# Predictions of a model fitted to DFT for known or invented materials

When Cs4Rb2Ca3Mg3Cl12F6 in P2_1/c (evaluated at temperature T = 300 K) is calculated with ML-r²SCAN+rVV10, the median phonon lifetime (heat-carrying modes) is 3.3 ps. We ran ML-r²SCAN+U+rVV10 shifted to the HSE06 gap on CoGeO2 in P2_1 and found that its optical absorption edge at 1 μm⁻¹ (direct transitions only) is 2.6 eV. When Ce3Sc3SbTe4As in P4mm is calculated with ML-r²SCAN+rVV10, the saturation magnetic polarisation J_s is 0.06 T. When Ta2NbBi4 in I4/mmm is calculated with ML-r²SCAN+rVV10, the quasi-static Q_LSPR (−ε_1/ε_2) at 633 nm is 0.0. When C18H14F2N2Bi in P-1 is calculated with ML-r²SCAN+rVV10 shifted to the HSE06 gap, the optical absorption edge at 1 μm⁻¹ (direct transitions only) is 3.1 eV. We ran ML-r²SCAN shifted to the HSE06 gap on BeZnS2 in Pna21 and found that its optical absorption edge at 10 μm⁻¹ (direct transitions only) is 5.5 eV. When CaTl2ZnAg2Te4 in P-1 is calculated with ML-r²SCAN+rVV10 shifted to the HSE06 gap, the refractive index n (λ → ∞) is 3.2. We ran ML-r2SCAN meta-GGA on Sc2Ga4SnSi in Amm2 and found that its lowest bare plasma energy over all polarisations is 4.4 eV. We ran ML-r2SCAN meta-GGA on V4WS8 in Cm and found that its largest site-resolved magnetic moment is 1.6 Bohr magnetons. When YTe6Br3 in R-3c is calculated with ML-r²SCAN+rVV10, the vibrational contribution to the free energy at 200 K is -24 meV per atom. When InGaP2(100) [zincblende (110)]/Bi2Te3(0001) is calculated with ML-r²SCAN+rVV10, the shortest interfacial contact distance is 3.2 angstrom. We ran ML-r2SCAN meta-GGA on Ti2ReAl3 in P6_3/mmc and found that its solar absorptivity of the opaque material is 43 %. We ran ML-r²SCAN + SOC on Ge8H2Ag5P5O9 in P-1 and found that its VB spin splitting is 0.0 meV. We ran ML-r2SCAN meta-GGA on Na3K3W2O6F6 in R-3 and found that its constant-volume specific heat capacity at 298 K is 0.54 J g⁻¹ K⁻¹. We ran ML-r2SCAN meta-GGA on NbPtFe in I4mm and found that its E_coh is 5.9 eV per atom. When BaMgAlZnGa3P6 in P2_1 is calculated with ML-r²SCAN+rVV10 and r²SCAN, the maximum energy harvesting figure of merit is 0.6 GPa. When La3Mg7InCu9Pt3 in Cmcm is calculated with ML-r2SCAN meta-GGA, the volume is 18 Å3/atom. When HgGeS2 in R3m is calculated with ML-r²SCAN and r²SCAN+rVV10, the highest polar LO phonon frequency is 366 1/cm. When Be3BAlTe4 in Pbca is calculated with ML-HSE06 hybrid DFT, the estimated band gap with SOC is 1.6 eV. When AlN(10-10) contacted by Ti9Se2(010) is calculated with ML-r²SCAN+rVV10 with HSE06 band edges (remark: this method failed a lab check), the φ_Bp is 3.3 eV. We ran ML-r2SCAN meta-GGA on Y4SrSe5 in I4/m and found that its Im(ε) at 633 nm is 2. We ran ML-r2SCAN meta-GGA on Ta4Rh5Sb5 in I-4 and found that its estimated hydrostatic deformation potential of the lowest direct gap (dE/d ln V) is -0.5 eV. When CaMgRh2 in P4/nmm is calculated with ML-r²SCAN+rVV10, the DFT+SOC formation energy is -0.4 eV per atom. When Ba21Sr3Ti8In16 in I4/mcm is calculated with ML-r2SCAN meta-GGA, the E_coh is 2.9 eV per atom. When Ca3ZnIn3 in C2/m is calculated with ML-r2SCAN meta-GGA, the negative ratio of transverse to axial strain is 0.27. When CoSbO4 in I-42m is calculated with ML-r²SCAN+U, the effective LO phonon energy ħω_LO is 67 meV. We ran ML-r²SCAN shifted to the HSE06 gap on Nd(HCO2)3 in R3m and found that its index of refraction at 589 nm for light polarized perpendicular to the c-axis is 1.7. When ErCoGe in P-62m is calculated with ML-r2SCAN meta-GGA, the Young's modulus (Y) is 164 GPa. We ran ML-r2SCAN meta-GGA on a (111) slab of Cs2SrH6 in Fm-3m (from the bulk band edges) and found that its electron affinity is 0.7 eV. When Ga4Sn4As3PO24 in P4_1 is calculated with ML-r2SCAN meta-GGA, the basal-plane hole effective mass is 6 mₑ. When CuV3O8 in R-3 is calculated with ML-r2SCAN meta-GGA, the normalized volume derivative of the magnetic moment, (V/M)(dM/dV) is 0.1. When SrSnSe2Br in P4/nmm is calculated with ML-r2SCAN meta-GGA, the average speed of sound is 2.0 km s⁻¹.